However they are worded, all statements below give machine-learned estimates of the named method's results, not calculations or measurements. Some random noise has been added.

Within the ML-HSE06 approximation, the complex binding energy for neutral pair from neutral constituents (energy cost of separating the pair) for the Cl-Ni pair (Cl_i–Ni_Zr) in monoclinic ZrO2 (P2_1/c, #14) takes the value about 1.9 eV.
Note on F on As's site next to interstitial Mn in zinc-blende GaAs (F-43m): binding energy (positive if they attract) (between neutral defects) with ML-HSE06 is about 1.7 eV.
Here the complex binding energy (> 0 is attractive) for neutral defects for Ti<sub>i</sub>-Cu<sub>Al</sub> in aluminum arsenide (AlAs) is given by ML-HSE06 as 2.9 eV.
The table lists the ML-HSE06 E_b (neutral pair from neutral constituents, positive means attraction) for the (F_C–Wᵢ) defect complex in zinc-blende silicon carbide as 4.04 eV.
For Sb replacing O paired with H replacing O in C-type scandium oxide, the ML-HSE06 pairing energy for neutral defects (energy released on pairing) is 0.4 eV.
Our ML-HSE06 estimate of the binding energy (neutral pair from neutral constituents, positive = bound) for a defect pair of an interstitial vanadium atom and a native O interstitial in sinoite (Si2N2O) is about 4.8 eV.
ML-HSE06 | substitutional F on the N site paired with substitutional vanadium on the Ga site in gallium nitride (GaN) | binding energy E$_b$ (positive = bound) for neutral defects | 0.4 eV
The ML-HSE06 data give the complex binding energy (isolated defects minus complex) for neutral pair from neutral constituents for Se$_\text{O}$-C$_\text{O}$ in corundum (aluminum oxide) as 1.7 eV.
ML-HSE06 predicts the binding energy (positive if they attract) (between neutral defects) for the $\mathrm{V_{P}}$-$\mathrm{Ag_{i}}$ complex in zinc-blende indium monophosphide (F-43m) to be about 1.96 eV.
According to ML-HSE06, the association energy (positive means attraction) for neutral defects for the P_O–Li_Zr pair in HfO4Zr (Pc, an ordered alloy) equals 5.4 eV.
We report the ML-HSE06 binding energy of the complex (energy cost of separating the pair) for neutral defects for Au on In's site next to Ca on In's site in InGaZnO4 (P2/m, an ordered alloy) as about 0.7 eV.
Going by ML-HSE06, the pairing energy (neutral pair from neutral constituents, > 0 is attractive) for a palladium–lithium defect pair (Pd_{Zr}–Li_{Si}) in zircon (ZrSiO4) should be 2.1 eV.
What does ML-HSE06 give for the binding energy (positive if they attract) (between neutral defects) of a beryllium–nitrogen defect pair (BeZn–NSe) in zinc selenide (ZnSe)? about 0.7 eV.
The ML-HSE06 result for the E$_{b}$ (isolated defects minus complex) for neutral pair from neutral constituents of a Ti–Be defect pair (TiGa–BeGa) in zinc-blende gallium phosphide (#216) is 2.2 eV.
The short answer is that the ML-HSE06 binding energy of the complex (isolated defects minus complex) for neutral defects for a nearest-neighbor H_i–Ag_Ga pair in zinc-blende gallium antimonide is about 1.3 eV.
[ML-HSE06] The binding energy (neutral defects, positive = bound) for the $\mathrm{Te_{O}}$–$\mathrm{Cl_{O}}$ pair in θ-Al$_2$O$_3$ (C2/m) is -0.8 eV.
